These calculated values have been blurred a little, so none is exact

approximate HSE06 gives the Na_Zn-V_Zn complex in wurtzite ZnO (P63mc) (remark: the host may rearrange around Na_Zn–v_Zn(0)) a CBM-referenced depth of ε(0/-2) of 1.02 eV.
approximate HSE06 predicts that a Nb atom occupying a Hf site next to a Si atom occupying a Hf site in monoclinic HfO2 has a transition level below conduction band (0/-1) of 1.16 eV.
approximate HSE06 gives a nearest-neighbor pair of W in place of one Hf atom and N substituting for O in HfZrO4 (Pc) (an ordered alloy) (remark: N_O–W_Hf(+5) may not be converged; a level of N_O–W_Hf may be missing) a E_C − ε(+5/+3) of 4.41 eV.